ML-DFT (r2SCAN) predicts that the (011) surface of YAg2Zn10 [Fmmm] has a work function of 4.18 eV.
ML-hybrid DFT (HSE06) gives a (001)-oriented surface of tetragonal TlCaI3 [P4/mbm, No. 127] (from the bulk band edges) an ionization energy of 6.34 eV.